Crystal & Symmetry & Theory & Result \\
\hline
LiTbAl$_{3}$CoSi$_{9}$ & Cmmm & ML-r2SCAN, quasi-harmonic to first order & r2SCAN-calculated average linear thermal expansivity at room temperature 10.4 ppm/°C \\
NaLaSiS4 & P21 & ML-r2SCAN+rVV10 & direction-averaged coefficient of linear thermal expansion (CLTE) at room temperature 19.4 ppm/°C \\
Al7InAs8 & F222 & ML-DFT-r2SCAN & direction-averaged coefficient of linear thermal expansion (CLTE) at room temperature 4.7 ppm/°C \\
Bi2Se & P63/mmc & ML-DFT-r2SCAN & direction-averaged coefficient of linear thermal expansion (CLTE) at room temperature 15.6 ppm/°C \\
P$_{6}$Sr$_{3}$UY$_{2}$ & C2/m, #12 & ML-DFT-r2SCAN & direction-averaged coefficient of linear thermal expansion (CLTE) at room temperature 10.3 ppm/°C \\
ordered Rb$_{0.5}$Li$_{0.5}$O & P2$_{1}$/m & ML-r2SCAN, quasi-harmonic to first order & r2SCAN-calculated average linear thermal expansivity at room temperature 27.8 ppm/°C \\
FeCo3Ge4 & Pnma & ML-DFT-r2SCAN & direction-averaged coefficient of linear thermal expansion (CLTE) at room temperature 11.8 ppm/°C \\
Ag2CdGeS4 & I-42m & ML-DFT-r2SCAN & direction-averaged coefficient of linear thermal expansion (CLTE) at room temperature 5.8 ppm/°C \\
GaTaO$_{4}$ & Pbcn & ML-r2SCAN, quasi-harmonic to first order & r2SCAN-calculated average linear thermal expansivity at room temperature 4.8 ppm/°C \\
MnCu3 & Pm-3m & ML-r2SCAN, quasi-harmonic to first order & r2SCAN-calculated average linear thermal expansivity at room temperature 15.8 ppm/°C \\
Ta$_{4}$W$_{3}$Pt & Pmmm & ML-DFT-r2SCAN & direction-averaged coefficient of linear thermal expansion (CLTE) at room temperature 5.6 ppm/°C \\
Li3As & Pm-3n & ML-r2SCAN+rVV10, quasi-harmonic to first order & r2SCAN-calculated average linear thermal expansivity at room temperature 31.8 ppm/°C \\
Lu$_{4}$MgZrGeS$_{6}$ & C2 & ML-r2SCAN+rVV10, quasi-harmonic to first order & r2SCAN-calculated average linear thermal expansivity at room temperature 10.5 ppm/°C \\
Cu$_{5}$ScO$_{4}$ & Pbcn & ML-r2SCAN, quasi-harmonic to first order & r2SCAN-calculated average linear thermal expansivity at room temperature 5.0 ppm/°C \\
CoBO$_{3}$ & R-3c & ML-r2SCAN, quasi-harmonic to first order & r2SCAN-calculated average linear thermal expansivity at room temperature 5.0 ppm/°C \\
BiOCl & P4/nmm & ML-r2SCAN, quasi-harmonic to first order & r2SCAN-calculated average linear thermal expansivity at room temperature 18.6 ppm/°C \\
PdS$_{2}$ & C2/m & ML-r2SCAN+rVV10, quasi-harmonic to first order & r2SCAN-calculated average linear thermal expansivity at room temperature 8.9 ppm/°C \\
ZrNb$_{2}$Al$_{5}$ & I4/mmm & ML-DFT-r2SCAN & direction-averaged coefficient of linear thermal expansion (CLTE) at room temperature 8.6 ppm/°C \\
SnO & Fm-3m & ML-r2SCAN+rVV10 & direction-averaged coefficient of linear thermal expansion (CLTE) at room temperature 18.8 ppm/°C \\
Ta$_{2}$NbB$_{3}$ & Cmcm & ML-r2SCAN, quasi-harmonic to first order & r2SCAN-calculated average linear thermal expansivity at room temperature 5.0 ppm/°C \\
Al$_{3}$Ta$_{4}$ & I4/mmm & ML-r2SCAN, quasi-harmonic to first order & r2SCAN-calculated average linear thermal expansivity at room temperature 7.3 ppm/°C \\
Mg$_{3}$CoFeS$_{5}$ & P1 & ML-r2SCAN+rVV10, quasi-harmonic to first order & r2SCAN-calculated average linear thermal expansivity at room temperature 5.8 ppm/°C \\
Y$_{2}$TaIr$_{2}$PtSb$_{3}$ & I-4m2 & ML-r2SCAN, quasi-harmonic to first order & r2SCAN-calculated average linear thermal expansivity at room temperature 7.7 ppm/°C \\
Ba4SrAu2 & Ima2 & ML-DFT-r2SCAN & direction-averaged coefficient of linear thermal expansion (CLTE) at room temperature 18.2 ppm/°C \\
NiAlON & P-1 & ML-DFT-r2SCAN & direction-averaged coefficient of linear thermal expansion (CLTE) at room temperature 5.7 ppm/°C \\
YTa$_{3}$N$_{6}$ & P2$_{1}$/m & ML-r2SCAN, quasi-harmonic to first order & r2SCAN-calculated average linear thermal expansivity at room temperature 8.8 ppm/°C \\
Cs$_{3}$RhO$_{3}$ & Cmcm & ML-DFT-r2SCAN & direction-averaged coefficient of linear thermal expansion (CLTE) at room temperature 24.8 ppm/°C \\
Cs$_{3}$La$_{2}$BiTe$_{6}$ & C2/m & ML-r2SCAN+rVV10 & direction-averaged coefficient of linear thermal expansion (CLTE) at room temperature 16.4 ppm/°C \\
Si3N4 & P63/m & ML-DFT-r2SCAN & direction-averaged coefficient of linear thermal expansion (CLTE) at room temperature 0.8 ppm/°C \\
Y$_{6}$N$_{5}$F & C2/m & ML-r2SCAN, quasi-harmonic to first order & r2SCAN-calculated average linear thermal expansivity at room temperature 8.8 ppm/°C \\
Ca$_{6}$CoO$_{7}$ & R-3 & ML-r2SCAN, quasi-harmonic to first order & r2SCAN-calculated average linear thermal expansivity at room temperature 13.1 ppm/°C \\
Sr$_{5}$Ta$_{3}$N$_{6}$ & P-31m & ML-r2SCAN, quasi-harmonic to first order & r2SCAN-calculated average linear thermal expansivity at room temperature 9.0 ppm/°C \\